formula; functional; remark; work of separation [J/m²]
Ga(010) on PbF2(110) (fluorite structure); ML-r2SCAN+rVV10; this method failed a lab check; 0.5
Pb(111)/rock salt-type VN(110) stack; ML-r2SCAN+rVV10; this method failed a lab check; 1.5
CoAl(110)/TiO₂(001) (anatase type) stack; ML-r2SCAN+rVV10; this method failed a lab check; 1.4
Nb(110) on ZnGa2O4(001) (spinel structure); ML-r2SCAN+rVV10; this method failed a lab check; 2.1
Ir(001) on Ta-ended Ta2AlC(0001) (211 MAX structure); ML-r2SCAN+rVV10; this method failed a lab check; 6.6
W(110)/wurtzite-type AlN(101̄0) stack; ML-r2SCAN+rVV10; this method failed a lab check; 3.1
Cu₃Au(111)/Ti-terminated tetragonal perovskite-type PbTiO₃(100) stack; ML-r2SCAN+rVV10; this method failed a lab check; 1.1
Ag(001)/rock salt-type NaF(110) stack; ML-r2SCAN+rVV10; this method failed a lab check; 0.5
Re(0001)/Hf-terminated orthorhombic perovskite-type SrHfO₃(010) stack; ML-r2SCAN+rVV10; this method failed a lab check; 1.6
Ta(110) on TiB(101) (FeB structure); ML-r2SCAN+rVV10; this method failed a lab check; 4.8
Fe(110)/cubic perovskite-type KTaO₃(110) stack; ML-r2SCAN+rVV10; this method failed a lab check; 1.6
Cd(0001)/sinoite-type Si₂N₂O(010) stack; ML-r2SCAN+rVV10; this method failed a lab check; 1.0
NiAl(110)/X1 oxyorthosilicate-type La₂SiO₅(1̄01) stack; ML-r2SCAN+rVV10; this method failed a lab check; 1.0
Sn(100)/ZrO₂(101) (tetragonal zirconia type) stack; ML-r2SCAN+rVV10; this method failed a lab check; 0.5
Sc(0001)/X2 oxyorthosilicate-type Y₂SiO₅(001) stack; ML-r2SCAN+rVV10; this method failed a lab check; 1.7
Re(0001)/rock salt-type NbN(001) stack; ML-r2SCAN+rVV10; this method failed a lab check; 3.2